{"compound": "TaNaRb2S4", "space_group": "#70", "system": "F_S defect", "method": "ML-DFT-HSE06", "remark": "further charges may be stable", "trap level E_t − E_v (+/0) [eV]": 2.51}
{"compound": "I-42d AgAlTe2(110) on Fd-3m ZnGa2O4(110)", "method": "ML-r2SCAN+rVV10 with HSE06 band edges", "hole barrier from AgAlTe2 into ZnGa2O4 [eV]": 3.03}
{"compound": "Mn2Al2O7", "space_group": "Fd-3m", "method": "ML-DFT-HSE06", "estimated band-gap energy [eV]": 3.08}
{"compound": "cubic PbTe(100)/tetragonal InGaAs2(100) [zincblende (110)] stack", "method": "ML-r2SCAN+rVV10", "remark": "this method failed a lab check", "work of interfacial separation [J/m^2]": 0.47}